Machine-learning estimates, not calculations

Task: estimate the ML-estimated r²SCAN+rVV10 result for cadmium bromide (0001) (P6₃mc) [4H polytype] on indium nitride (0001)A (P6₃mc).
Answer: work of separation 0.71 J m⁻²

Task: estimate the ML-estimated r²SCAN+rVV10 result for PdGa (100) (P2₁3) on Ba₂NF (011̄2) (R3̄m) (remark: this method failed a lab check: work of separation).
Answer: work of separation 0.68 J m⁻²

Q: What does ML-estimated r²SCAN+rVV10 give for nickel subsulfide (213̄1) (R32) on copper diselenide (010) (Pnnm)?
A: The work of separation is 0.47 J m⁻².

Task: estimate the ML-estimated r²SCAN+rVV10 result for yttrium hexaboride (111) (Pm3̄m) on Ba₂ZnN₂ (001) (I4/mmm) (remark: this method failed a lab check: work of separation).
Answer: work of separation 0.86 J m⁻²

Q: What does ML-estimated r²SCAN+rVV10 give for V₃S (100) (I4̄2m) on beryllium oxide (112̄0) (P6₃mc) (remark: this method failed a lab check: work of separation)?
A: The work of separation is 1.38 J m⁻².

Task: estimate the ML-estimated r²SCAN+rVV10 result for Im-3m Fe(100) on Fm-3m NaCl(100) (remark: this method failed a lab check: work of separation).
Answer: work of separation 0.33 J m⁻²

Task: estimate the ML-estimated r²SCAN+rVV10 result for Pmmn Cu3Al(001) on R-3m RbDyS2(10-11) (remark: this method failed a lab check: work of separation).
Answer: work of separation 0.87 J m⁻²

Q: What does ML-estimated r²SCAN+rVV10 give for niobium (100) (Im3̄m) on SrMg₂Bi₂ (0001) (P3̄m1) (remark: this method failed a lab check: work of separation)?
A: The work of separation is 2.05 J m⁻².

Q: What does ML-estimated r²SCAN+rVV10 give for LiPb (112̄0) (R3̄m) on Ti₆O (0001) (P3̄1c)?
A: The work of separation is 2.25 J m⁻².

Task: estimate the ML-estimated r²SCAN+rVV10 result for tungsten carbide (112̄0) (P6̄m2) on scandium digermanide (001) (Cmcm).
Answer: work of separation 3.2 J m⁻²

Task: estimate the ML-estimated r²SCAN+rVV10 result for aluminum arsenide (110) (F4̄3m) on barium titanate (112̄0) (R3m).
Answer: work of separation 1.66 J m⁻²

Task: estimate the ML-estimated r²SCAN+rVV10 result for Ru₅Si₃ (010) (Pbam) on indium oxyfluoride (100) (Fddd) (remark: this method failed a lab check: work of separation).
Answer: work of separation 2.25 J m⁻²